Machine-learning estimates, not calculations

surrogate r²SCAN+rVV10 run on orthorhombic ZrSi₂(021) on monoclinic Cu₆Sn₅(001) finished: work of separation = 1.94 J m⁻²
surrogate r²SCAN+rVV10 run on cubic Fe(110) on tetragonal ZrSiS(001) finished: work of separation = 1.92 J m⁻²
surrogate r²SCAN+rVV10 run on Pm-3m NdZn(110) on P6322 Ni3N(11-21) finished: work of separation = 3.32 J m⁻²
surrogate r²SCAN+rVV10 run on cubic LaNi₂(110) on rhombohedral RbSmSe₂(10-14) (remark: this method failed a lab check: work of separation) finished: work of separation = 1.12 J m⁻²
surrogate r²SCAN+rVV10 run on I4/mmm Ca2ZnN2(001) on Pm-3m ScF3(100) finished: work of separation = 0.44 J m⁻²
surrogate r²SCAN+rVV10 run on tetragonal PdHg(101) on cubic PrB₆(111) finished: work of separation = 1.82 J m⁻²
surrogate r²SCAN+rVV10 run on tetragonal Nb₅Se₄(110) on cubic ScRh₃(100) finished: work of separation = 2.66 J m⁻²
surrogate r²SCAN+rVV10 run on hexagonal Ti₂AlC(0001) on orthorhombic IrGe(011) finished: work of separation = 4.37 J m⁻²
surrogate r²SCAN+rVV10 run on hexagonal Mg(0001) on cubic YPt₃(111) finished: work of separation = 2.63 J m⁻²
surrogate r²SCAN+rVV10 run on P4/mmm TiAl(001) on Pna21 BiInO3(010) (remark: this method failed a lab check: work of separation) finished: work of separation = 4.15 J m⁻²
surrogate r²SCAN+rVV10 run on cubic Au(110) on monoclinic ZrTe₃(001) finished: work of separation = 1.28 J m⁻²
surrogate r²SCAN+rVV10 run on Pm-3m TmAu(111) on P63/mmc AuSn(10-11) finished: work of separation = 2.58 J m⁻²
surrogate r²SCAN+rVV10 run on hexagonal ScB₂(0001) on monoclinic Te₂O₅(100) (remark: this method failed a lab check: work of separation) finished: work of separation = 6.17 J m⁻²
surrogate r²SCAN+rVV10 run on cubic Pd₃Sn(111) on cubic Ge(100) (remark: this method failed a lab check: work of separation) finished: work of separation = 2.15 J m⁻²
surrogate r²SCAN+rVV10 run on cubic SrMg(110) on tetragonal BaTiO₃(110) (remark: this method failed a lab check: work of separation) finished: work of separation = 1.91 J m⁻²
surrogate r²SCAN+rVV10 run on R-3c Al2O3(01-12) on Pmmn CrSBr(001) finished: work of separation = 0.37 J m⁻²
surrogate r²SCAN+rVV10 run on tetragonal Sn(100) on cubic C(110) (remark: this method failed a lab check: work of separation) finished: work of separation = 2.43 J m⁻²
surrogate r²SCAN+rVV10 run on Pm-3m Ti3InN(111) on Fd-3m YRh2(111) finished: work of separation = 3.32 J m⁻²
surrogate r²SCAN+rVV10 run on P63/mcm Sc5Ge3(0001) on R-3m KPrTe2(0001) (remark: this method failed a lab check: work of separation) finished: work of separation = 0.66 J m⁻²
surrogate r²SCAN+rVV10 run on tetragonal La₂BiO₂(101) on trigonal CaI₂(0001) (remark: this method failed a lab check: work of separation) finished: work of separation = 0.33 J m⁻²
surrogate r²SCAN+rVV10 run on P213 PtAl(110) on Fm-3m PbS(110) (remark: this method failed a lab check: work of separation) finished: work of separation = 1.35 J m⁻²
surrogate r²SCAN+rVV10 run on Im-3m K(110) on P3121 B2O3(01-11) (remark: this method failed a lab check: work of separation) finished: work of separation = 0.58 J m⁻²
surrogate r²SCAN+rVV10 run on Bi(0001)/TiN(110) interface (remark: this method has passed no lab check, and failed one on pairs that react) finished: work of separation = 1.02 J m⁻²
surrogate r²SCAN+rVV10 run on cubic Co₂FeAl(110) on cubic Ag(100) finished: work of separation = 2.79 J m⁻²
surrogate r²SCAN+rVV10 run on cubic LaB₆(111) on cubic ScAl₃(110) finished: work of separation = 1.68 J m⁻²
surrogate r²SCAN+rVV10 run on AgMg(110)/Mo-terminated Mo₂B(001) interface (remark: this method has passed no lab check, and failed one on pairs that react) finished: work of separation = 3 J m⁻²
surrogate r²SCAN+rVV10 run on cubic Pb(100) on tetragonal LaOF(001) (remark: this method failed a lab check: work of separation) finished: work of separation = 0.37 J m⁻²
surrogate r²SCAN+rVV10 run on tetragonal CoSn₂(101) on tetragonal Co₂B(101) finished: work of separation = 2.94 J m⁻²
surrogate r²SCAN+rVV10 run on tetragonal Mo₃B₂(100) on hexagonal K₃Sb(10-10) (remark: this method failed a lab check: work of separation) finished: work of separation = 1.14 J m⁻²
surrogate r²SCAN+rVV10 run on Pm-3m TmAu(110) on Pmmn Ag3Sn(001) finished: work of separation = 2.14 J m⁻²
surrogate r²SCAN+rVV10 run on Pd(111)/OsO₂(101) interface (remark: this method has passed no lab check, and failed one on pairs that react) finished: work of separation = 2.22 J m⁻²
surrogate r²SCAN+rVV10 run on Mg(0001)/Si₂N₂O(010) interface (remark: this method failed its lab check) finished: work of separation = 1.73 J m⁻²